Machine-learning estimates, not calculations

[ML-predicted DFT-HSE06] 4H-SiC (P63mc), Ga on C's site next to vanadium (V, which isn't a vacancy) on Si's site (remark: shallow levels aren't counted): (-1/0) defect level above the top of the valence band = 2 eV